Crystal, Theory, Remark, n-type Schottky barrier height [eV]
Ti2Cu3 on GaN(0001), ML-r²SCAN with HSE06 band edges, this method failed a lab check, 0.61
interface between dinickel phosphide and aluminum nitride (101̄0), ML-r²SCAN with HSE06 band edges, this method failed a lab check, 2.58